Estimates for ideal, clean interfaces

1. C2/m CuAl(001) on Fm-3m HoS(100): ML-estimated r2SCAN+rVV10 work of separation 1.77 J/m2
2. CoPt(101)/W5Si3(110): ML-estimated r2SCAN+rVV10 work of separation 4.17 J/m2